Values estimated by a neural network (not first-principles results)

Cr2Mn2SnB4 (space group Imma, No. 74) / ML-r2SCAN / cohesive energy (E_coh): 4.83 eV/atom
Bi3Ga5O12 (space group P-1) / ML-r2SCAN / conduction-band polaron mass: 3.62 m_e